| crystal | space group | case | theory | remark | result |
|---|---|---|---|---|---|
| Zn<sub>2</sub>Ga<sub>2</sub>SiGeAs<sub>6</sub> | No. 2 | - | ML-r2SCAN+rVV10 and r2SCAN | - | ⟨ħω_LO⟩ 32.0 meV |
| strontium magnesium nickel oxide SrMg<sub>14</sub>NiO<sub>16</sub> | No. 47 | - | ML-r2SCAN+U | - | Debye temperature T<sub>D</sub> 831 K |
| ZnMnF4 | Pnc2 | - | ML-r2SCAN+U shifted to the HSE06 gap | - | constringence 71 |
| lutetium tungsten oxide Lu<sub>2</sub>WO<sub>6</sub> | No. 13 | H interstitial defect | ML-DD-RSH-CAM | further charges may be stable | (1+/0) charge transition level below the CBM 1.38 eV |
| TiO(SO4) | Pna21 | - | ML-DFT (r2SCAN) | - | magnetic moment 0.000 μB per atom |
| Ga<sub>5</sub>N<sub>3</sub>Se<sub>3</sub> | No. 25 | 300 K | ML-DFT (r2SCAN) | - | phonon frequency below which 50% of the heat is carried 65.6 cm⁻¹ |
| YV<sub>5</sub>Mn<sub>4</sub> intermetallic | No. 123 | - | ML-DFT (r2SCAN) | - | single-crystal elastic constant C11 173 GPa |
| ScC<sub>4</sub>O<sub>2</sub>F<sub>2</sub> | No. 145 | - | ML-DFT (r2SCAN) | - | single-crystal elastic constant C33 46 GPa |
| Sr8Ag2Si | Cm | - | ML-DFT (r2SCAN) | - | ω<sub>p</sub>,min 1.24 eV |
| Ba5SrBi4 | C2/m | - | ML-r2SCAN+rVV10 | - | absorptive part of the interband relative permittivity at 1.5 eV 5.69 |
| LaMg<sub>4</sub>Cu<sub>2</sub> intermetallic | No. 65 | - | ML-DFT (r2SCAN) | - | single-crystal elastic constant C12 45 GPa |
| Fe<sub>12</sub>CoSc<sub>3</sub> intermetallic | No. 221 | - | ML-DFT (r2SCAN) | - | vibrational zero-point energy 36.6 meV atom⁻¹ |
| strontium scandium nickel nitride Sr<sub>3</sub>Sc<sub>12</sub>Ni<sub>5</sub>N<sub>15</sub> | No. 3 | - | ML-DFT (r2SCAN) | - | magnetisation μ<sub>0M</sub> 0.034 T |
| lithium plutonium oxide LiPuO<sub>3</sub> | No. 62 | - | ML-r2SCAN+U and HSE06 | - | single-crystal elastic constant C13 68 GPa |
| nickel rhodium fluoride NiRhF<sub>6</sub> | No. 148 | - | ML-r2SCAN+U shifted to the HSE06 gap | - | ordinary-ray index of refraction at a wavelength of 589 nm 2.04 |
| Y<sub>2</sub>Ir<sub>3</sub>Zn intermetallic | No. 166 | - | ML-DFT (r2SCAN) | - | magnetisation μ<sub>0M</sub> 0.053 T |
| scandium thiophosphate | No. 82 | native S interstitial, at the allowed chemical potentials that minimize its formation energy | ML-r2SCAN with HSE06 band edges | further charges may be stable | E<sub>f</sub>(q = +1, E<sub>F</sub> = E<sub>VBM</sub>) 0.19 eV |
| indium uranium nitride InU<sub>5</sub>N<sub>6</sub> | No. 87 | - | ML-DFT (r2SCAN) | - | total DOS at the Fermi energy 0.61 per eV per atom |
| Ag3Mn2O8 | R-3m | - | ML-DFT (r2SCAN) | - | N(E<sub>F</sub>) including spin-orbit coupling 0.331 per eV per atom |
| junction between CdTe<sub>0.375</sub>S<sub>0.625</sub> and CdTe<sub>0.3125</sub>Se<sub>0.6875</sub> on GaSb(001) | - | - | ML-HSE06 with spin–orbit coupling | - | predicted band gap E<sub>g</sub> of CdSe<sub>0.6875</sub>Te<sub>0.3125</sub> 1.08 eV |
| manganese nickel germanide Mn<sub>2</sub>Ni<sub>9</sub>Ge | No. 123 | - | ML-DFT (r2SCAN) | - | current spin polarisation P 57 % |
| Cmce LaOS(110) on top of Fm-3m zirconia(110) | - | - | ML-r2SCAN+rVV10 | - | shortest interfacial contact distance 2.21 Å |
| MgRh<sub>3</sub>Al<sub>2</sub> intermetallic | No. 164 | - | ML-DFT (r2SCAN) | - | single-crystal elastic constant C33 344 GPa |
| francium lithium thallium iodide Fr<sub>2</sub>LiTlI<sub>6</sub> | No. 225 | - | ML-r2SCAN+rVV10 shifted to the HSE06 gap | - | photovoltaic efficiency limit of a 0.5 μm film from direct optical transitions 17.2 % |